Estimates, from a fitted model

Inset: Zn0.997Sr0.003O [#186]; ML-estimated index n = 1.96.